Crystal & Space group & Theory & Result \\
\hline
Cu$_{6}$MgSi & P$\bar{6}$m2 & ML-r²SCAN, quasi-harmonic to first order & direction-averaged linear expansion coefficient α$_{L}$(300 K) computed with the r2SCAN functional 18.0 ppm/K \\
HfCuAs$_{2}$ & P4/nmm & ML-r2SCAN meta-GGA & direction-averaged coefficient of linear thermal expansion (CLTE) at room temperature 13.6 ppm/K \\
Mg$_{2}$ZnGa$_{2}$ & Amm2 & ML-r²SCAN, quasi-harmonic to first order & direction-averaged linear expansion coefficient α$_{L}$(300 K) computed with the r2SCAN functional 21.7 ppm/K \\
BaLa$_{2}$S$_{4}$ & Pnma & ML-r2SCAN meta-GGA & direction-averaged coefficient of linear thermal expansion (CLTE) at room temperature 12.3 ppm/K \\